Neither calculated nor measured, every value below is a machine-learned model's estimate of what the named method would find. Some random noise has been added.

The incremental binding energy (separate cluster and interstitial minus the combined complex, all neutral) that surrogate HSE06 assigns to germanium containing the B_i defect attached to the vacancy-centred S4V cluster is 3.59 eV.
The surrogate HSE06 prediction for the sequential binding energy (energy with which the preformed neutral cluster holds one further neutral interstitial) of the defect in Si (Fd-3m) made by adding an interstitial Na atom to a cluster of two Al substituted next to a vacancy is 1.7 eV.
In the case of the BIn3V cluster in silicon, the total association energy (energy released when the vacancy and all dopants come together, all species neutral) from surrogate HSE06 is about 5.8 eV.
Estimated defect-defect binding energy for B on the Ge sublattice directly beside an extra Cl atom between lattice sites in Ge (remark: all defects neutral) (surrogate HSE06): about 0.9 eV.
Modelling silicon with Cu at an interstitial site sitting right next to the Fe_Si substitutional defect (remark: all defects neutral) with surrogate HSE06, one finds that the pairwise binding energy is about 1.8 eV.
With the surrogate HSE06 functional, the pairwise binding energy for the nearest-neighbour configuration of a substitutional Re atom and N substituting for Si in silicon (remark: all defects neutral) works out to 2.2 eV.
As for substitutional Mn with the Y-on-Ge substitution as its nearest neighbour in Ge (Fd-3m), the binding energy (drop in energy from two distant neutral defects to one neutral pair) with surrogate HSE06 comes out at 1.63 eV.
If you need the neutral binding energy (referenced to the two isolated neutral defects, positive if pairing is favoured) for SiGe (F-43m) with vanadium on the Si sublattice sitting right next to a single Br atom replacing Si, surrogate HSE06 gives 1.4 eV.
The table lists the surrogate HSE06 binding energy for one In atom in place of a host Si atom next to substitutional Cl in silicon (remark: all defects neutral) as about 2.4 eV.
For a system consisting of the 1NN complex of a single Re atom replacing Ge with the Pd-on-Si substitution in SiGe, ordered as zinc blende (the real alloy is random), the surrogate HSE06 neutral-state binding energy is 0.7 eV.
The value we adopt for the surrogate HSE06 defect-pair binding energy (all species neutral, positive for attraction) of the Ag_Si substitutional defect paired with an interstitial C atom at nearest-neighbour distance in silicon is 1.6 eV.
Estimated total cluster binding energy for a vacancy whose nearest neighbours include one Sb and three S in Ge (Fd-3m) (remark: all defects neutral) (surrogate HSE06): 8.0 eV.
The surrogate HSE06 data give the pair binding energy (neutral charge states, negative if unbound) for a defect pair in Si (Fd-3m) with a single Ba atom replacing Si next to Ag on a host lattice site as about 1.8 eV.
The entry for Mg on a host lattice site directly beside interstitial Mo in germanium records the surrogate HSE06 neutral-pair binding energy (positive when the pair is more stable than its separate neutral parts) as 2.2 eV.
With surrogate HSE06, the pairwise binding energy for substitutional Br on the Ge site as a nearest neighbour of an interstitial Na atom in Ge (remark: all defects neutral) is 1.3 eV.
